CdGaSbTe in R3m, (11-20) surface / ML-r2SCAN / ionization potential (IP): 5.08 eV
a-Ti$_{0.52}$Al$_{0.23}$Sc$_{0.19}$Zr$_{0.06}$O$_{1.258}$N$_{0.355}$ / ML-r2SCAN+rVV10 (remark: a learned potential made the glass) / tensile modulus: 150 GPa